Rough figures, taken from calculations and perturbed at random

Crystal	Space group	Case	Theory	Remark	3D migration energy barrier Em [eV]
InP	-	C_i migration, net charge 0, unpaired electrons: 2	approximate HSE06	If the spin changes on the way, to 0 unpaired electrons, the barrier in r2SCAN could be as low as 1.05 eV; If the spin changes on the way, to 0 unpaired electrons, the barrier in HSE06 could be as low as 1.12 eV	1.39
LaAlO3	R-3c	Pt migration by the interstitial mechanism, rhombohedral, charge +2	approximate HSE06	-	4.09
GaP	-	Au_i migration, singly positive	approximate HSE06	-	0.44
ZnTe	-	H_i migration, singly positive	approximate r2SCAN	-	0.32